ML-r2SCAN+rVV10 gives non-crystalline (Ga2O3)0.317(In2O3)0.309(PbO)0.374 (remark: a learned potential made the glass) an energy of formation ΔE_f of -1.8 eV/atom. ML-r2SCAN+rVV10 predicts that amorphous Ca46Sb44Sn10 oxide (remark: a learned potential made the glass) has an energy of formation ΔE_f of -2.3 eV/atom. ML-r2SCAN+rVV10 gives non-crystalline Si0.78Al0.22O1.672N0.145 (remark: a learned potential made the glass) an energy of formation ΔE_f of -2.8 eV/atom. ML-r2SCAN+rVV10 gives amorphous Ti56Al40Ge4 oxide (remark: a learned potential made the glass) an energy of formation ΔE_f of -3.2 eV/atom. ML-r2SCAN+rVV10 predicts that non-crystalline Ge67Si33 (at.%) (remark: a learned potential made the glass) has an energy of formation ΔE_f of 0.2 eV/atom. ML-r2SCAN+rVV10 predicts that amorphous La22Se78 (remark: a learned potential made the glass) has an energy of formation ΔE_f of -0.9 eV/atom. ML-r²SCAN predicts that a-Fe64Zr15B21 (at.%) (remark: a learned potential made the glass) has an energy of formation ΔE_f of 0.0 eV/atom. ML-r2SCAN+rVV10 predicts that non-crystalline (In2O3)0.835(HfO2)0.165 (remark: a learned potential made the glass) has an energy of formation ΔE_f of -2.0 eV/atom.